Estimated by a model fitted to DFT

* tetragonal copper dialuminide (110) on a hexagonal molybdenum diselenide (0001) substrate: surrogate r²SCAN+rVV10 (remark: this method failed a lab check: work of separation) work of separation 0.5 J/m²
* α-Al(111) on a hexagonal niobium disilicide (10-10) substrate: surrogate r²SCAN+rVV10 work of separation 2.7 J/m²
* diamond-structured carbon(111) covered by gold(111): surrogate r²SCAN+rVV10 (remark: this method failed its lab check) work of separation 0.8 J/m²
* face-centered cubic lead(100) on an α-W(100) substrate: surrogate r²SCAN+rVV10 work of separation 2.8 J/m²